Approximate values: calculated results with some random noise added.

Property: segregation energy (from the interior of In0.25Ga0.75As); system: Zn in place of Ga or In at the interface of In0.25Ga0.75As on GaAs(001) (0.78×10¹⁴ per cm²); approximate r²SCAN value: 0.07 eV.
For a system consisting of Ti₃V/HfO₂ (remark: a learned potential made the glass), the approximate r²SCAN unrelaxed work of separation is 4.4 J/m².
The approximate HSE06 + SOC value of the hole barrier from the first layer into the second for In0.625Al0.375As0.25P0.75/In0.6875Ga0.3125P on In0.8125Al0.1875P(001) is about 0.2 eV.
The table lists the approximate r2SCAN+rVV10 with HSE06 band edges hole barrier from the lower sheet into the upper for PtS2 on Mo0.75W0.25Se2 (remark: this method failed a lab check: barrier for holes) as 1.4 eV.
According to approximate LDA (Quantum ESPRESSO, on a learned potential's structure), the segregation energy per defect for a Σ5(310) grain boundary in Mo with S in hole 1 and S in hole 3 equals -1.49 eV.
Approximate HSE06 binding energy (positive if they attract) (between neutral defects) for C_O–F_O in monoclinic ordered Hf₀.₅Zr₀.₅O₂ (Pc, an ordered alloy): 2.75 eV.
At the approximate r2SCAN+rVV10 with HSE06 band edges level, the hole barrier for monolayer phosphorene on Re(10-10) (remark: this method failed a lab check: a barrier's change between two contacts, against spectra) is about 0.68 eV.
For the transition level above valence band (+2/+1) of S_O–V_O in baddeleyite-type hafnium(IV) oxide (remark: a level of S_O–v_O may be missing), approximate HSE06 yields about 4.74 eV.
Approximate HSE06 predicts the migration barrier (along [1 -1 1]) for He diffusing interstitially in garnet Y₃Al₅O₁₂ (neutral) to be about 1.3 eV.
The table lists the approximate r²SCAN segregation energy (from the interior of Ge) for Si in place of Ge at the interface of GaAs on Ge(001) (1.55×10¹⁴ per cm²) as about 0.0 eV.
Based on approximate r²SCAN, the upper bound on the migration barrier (within the (0 1 0) plane) for vacancy-mediated N diffusion on the O sublattice in polar orthorhombic hafnium(IV) oxide (-1 charge state) (remark: The program warned of excitonic_instability at the lowest form or on the highest hop, so an electronic state may not be the lowest; At the highest saddle the closed shell isn't the lowest electronic state; If the spin changes on the way, to 2 unpaired electrons, the barrier in HSE06 could be as low as 3.03 eV) is estimated at about 3.19 eV.
Question: For Al_Sc–V_Sc in cubic scandium sesquioxide, what is the binding energy (positive if they attract) (between neutral defects) in approximate HSE06? Answer: 0.12 eV.
What does approximate HSE06 + SOC give for the electron barrier from the first layer into the second of the Zn₀.₈₇₅Cd₀.₁₂₅O/Zn₀.₉₃₇₅Mg₀.₀₆₂₅O heterojunction, pseudomorphic on Cd₀.₁₂₅Zn₀.₈₇₅O(0001)? about 0.32 eV.
Property: upper bound on the migration barrier (in all three dimensions); system: Li diffusing interstitially in α-quartz silicon(IV) oxide (+1 charge state); approximate r²SCAN value: about 1.24 eV.
With exchange and correlation described by approximate HSE06 + SOC, the hole barrier from the first layer into the second for the In₀.₆₂₅Ga₀.₃₇₅As₀.₉₃₇₅P₀.₀₆₂₅/InP₀.₆₂₅As₀.₃₇₅ heterojunction, pseudomorphic on InP(001) is 0.30 eV.
With approximate HSE06 + SOC, the hole barrier from the first layer into the second for the Ge/Mg₀.₈₁₂₅Cd₀.₁₈₇₅S heterojunction, pseudomorphic on Ge(110) is 2.71 eV.
Our approximate r²SCAN estimate of the segregation energy (from the interior of Si) for Bi in place of Ge or Si at the interface of Ge on Si(001) (0.84×10¹⁴ per cm²) is about 0.10 eV.
